Machine-learning estimates, not calculations

{"compound": "Ti5Te4(100)/CoSi2(110) stack", "method": "ML-estimated r²SCAN+rVV10", "work of separation (WoS) [J m-2]": 1.2}
{"compound": "YGe(001)/B6As(01-12) stack", "method": "ML-estimated r²SCAN+rVV10", "remark": "this method failed a lab check: work of separation", "work of separation (WoS) [J m-2]": 2.3}